Estimated by a model fitted to DFT

P6_3/mmc BN(0001)/P-3m1 SrMg2Bi2(0001) by ML-predicted r²SCAN+rVV10 -> work of separation 0.37 J/m²